These calculated values have been blurred a little, so none is exact

approximate hybrid DFT (HSE06) predicts that the vacancy-La pair (V_O–La_Sr) in tetragonal strontium titanate (I4/mcm, tetragonal) (remark: sensitive to the host's soft mode; the perfect host can distort, which the reference lacks) has a complex binding energy for neutral pair from neutral constituents (energy cost of separating the pair) of 0.34 eV.

approximate hybrid DFT (HSE06) predicts that diffusion of the S_N-V_N complex in gallium nitride (GaN) (2+ charge state) (remark: The guest and the vacancy have formal charges of one sign, so they may repel, and be kept together only by the definition) has a ΔE_m for migration in the (0 0 1) plane of 4.32 eV.

approximate hybrid DFT (HSE06) predicts that Cl on S's site next to Re on W's site in 2H-WS2 (P63/mmc) has a (+/0) thermodynamic transition level above the valence band edge of 0.04 eV.

approximate hybrid DFT (HSE06) predicts that a vacancy of Be next to a vacancy of Be in wurtzite BeO (P63mc) (remark: v_Be–v_Be(-4) may not be converged; v_Be–v_Be can rearrange into a lower defect) has a complex binding energy for V_Be^{2-} + V_Be^{2-} -> (V_Be–V_Be)^{4-} (energy cost of separating the pair) of -2.46 eV.

approximate hybrid DFT (HSE06) gives the O-Se pair (O_i–Se_Si) in silicon (Si) a complex binding energy for Fermi energy at the valence band edge (energy cost of separating the pair) of 0.47 eV.

approximate hybrid DFT (HSE06) predicts that the N-B pair (N_C–B_C) in 3C-silicon carbide has a complex binding energy for B_C^{0} + N_C^{+} -> (B_C–N_C)^{+} (energy cost of separating the pair) of -0.03 eV.

approximate hybrid DFT (HSE06) gives the Y-Si pair (Y_Hf–Si_Hf) in monoclinic hafnium oxide (P21/c, monoclinic) (remark: some electrons of Si_Hf–Y_Hf(-2) may be the host's own) a (-/2-) thermodynamic transition level above the valence band edge of 4.93 eV.

approximate hybrid DFT (HSE06) predicts that Cl on O's site next to S on O's site in beta-Ga2O3 (C2/m) has a complex binding energy for Cl_O^{+} + S_O^{0} -> (Cl_O–S_O)^{+} (energy cost of separating the pair) of 0.52 eV.

approximate hybrid DFT (HSE06) predicts that the H-vacancy pair (H_i–V_O) in cuprite cuprous oxide (remark: the host may rearrange around H_i(-1)) has a complex binding energy for Fermi energy at the conduction band edge (energy cost of separating the pair) of 0.72 eV.

approximate hybrid DFT (HSE06) gives Al on Sn's site next to Al on Sn's site in rutile SnO2 (P42/mnm) a (-/2-) thermodynamic transition level above the valence band edge of 1.88 eV.

approximate hybrid DFT (HSE06) gives the vacancy-Sn pair (V_In–Sn_In) in CuAu-type In0.5Ga0.5As (an ordered alloy) (remark: Sn_In–v_In can rearrange into a lower defect) a (-/2-) thermodynamic transition level above the valence band edge of 0.65 eV.

approximate hybrid DFT (HSE06) predicts that the vacancy-Sn pair (V_O–Sn_Ga) in IGZO (InGaZnO4) (P2/m, monoclinic) (an ordered alloy) has a complex binding energy for neutral pair from neutral constituents (energy cost of separating the pair) of 1.52 eV.